| compound | symmetry | case | method | remark | result |
|---|---|---|---|---|---|
| orthorhombic K4Mg3SiTeH14 (120) | P2221 | from the bulk band edges | ML-DFT (r2SCAN) | - | ionization potential 4.42 eV |
| tetragonal NiNb2O4(PbO3)2 | P-4 | - | ML-r2SCAN+U | - | shear modulus 58 GPa |
| triclinic Ba3HfSnGeO9 | P1 | - | ML-DFT (r2SCAN) | without LO-TO splitting | highest zone-center phonon frequency 792 cm⁻¹ |
| amorphous Ge45As5Te50 | - | - | an ML model of a learned potential | - | density 5.39 g/cm³ |
| Pm-3n V3Sb(100)/P-421m AgYTe2(100), coincidence cell 2 | - | - | ML-r2SCAN+rVV10 | this method failed a lab check | work of separation 1.67 J/m² |
| two-layer ZrTiSe4 | - | - | ML-r2SCAN+rVV10 | this method failed a lab check | work of separation 0.310 J/m² |
| rhombohedral HoCo3SbTeS | R-3m | Co/Sb site exchange, charge: 0 | ML-DFT (r2SCAN) | - | energy to exchange two nearby atoms 3.39 eV |
| chalcopyrite MgSnSb2 | - | antisite Sn on the Sb sublattice | ML-DD-RSH-CAM | further charges may be stable | transition level above valence band (0/-1) 0.49 eV |